PbSnZr2O6 (Pbam); ML-r2SCAN+rVV10; E_f: -2.7 eV per atom
In9Rh2 (P6/mmm); ML-DFT-r2SCAN; E_f: -0.2 eV per atom
Sr2Ag3SiSn4 (P-4m2); ML-DFT-r2SCAN; E_f: -0.3 eV per atom
Mn2CuAl3 (Cmmm); ML-revTPSS; E_f: -0.3 eV per atom
Cu5Pt6As (C2/m); ML-DFT-r2SCAN; E_f: -0.2 eV per atom
Cr2AuHS4 (P-6m2); ML-vdW-DF3-opt2; E_f: -0.5 eV per atom
W10Mo13FeCr3 (Pmma); ML-DFT-r2SCAN; E_f: 0.0 eV per atom
Ni2ScLa3Se8 (P1); ML-DFT-r2SCAN; E_f: -1.7 eV per atom
NbVTe3 (P3m1); ML-r2SCAN+rVV10; E_f: -0.5 eV per atom
Al3NiGe3 (P-3m1); ML-DFT-r2SCAN; E_f: -0.1 eV per atom
BiCu4O8 (I213); ML-r2SCAN+U; E_f: -0.6 eV per atom
ThB4MoRu2W (Cmmm); ML-DFT-r2SCAN; E_f: -0.5 eV per atom